Machine-learning estimates, not calculations

formula, system, method, result
4H-SiC, Mg_Si-Ni_i complex, ML-estimated HSE06, complex binding energy for total charge -1 1.62 eV
monoclinic HfO2, La on Hf's site next to Ni on Hf's site, ML-HSE06, E_B (neutral) 1.28 eV